Estimates, from a fitted model

Each compound, then its ML-estimated formation enthalpy [eV/atom]
Cs₂KAl₃F₁₂ -3.69
AlNiBP₂O₉ -2.56
PtGa₀.₉₉In₀.₀₁ -0.61
InCo₂Sn₂ -0.09
Ir₂YSi -0.98
KNaO -1.36
NaTiNO -2.01
HgRh 0.00
PdIn₂ -0.48
FeV(MoO₄)₂ -2.06
Ca₂MoO₅ -2.84
Zr₃In₂ -0.43
CdCu₃I₈ -0.40
MgH₄(FO)₂ -1.97
BrLu₃O₄ -3.63
ErCd -0.39
CsAuS -0.83
AlPt₅I₂ -0.42
HfAl₀.₇₉Zn₂.₂₁ (Pm3̄m, no. 221) -0.38
Cs₂H₂SeO₅ -1.42
Co4P3 -0.54
BeSb -0.03
Hg₃As₂ 0.06
Ge4B5 (C2/m) 0.02
Al21Au8 -0.34
Nd₂Ge₂S₇ -1.36
GdF₀.₀₂H₁.₄₈ (Fm3̄m, no. 225) -0.70
YFeS₃ -1.47
CaH₆O₇S -1.60
WO4 -1.57
Na₂BeBi₂F₁₀ -2.75
Li₁₂CoO₇ -1.96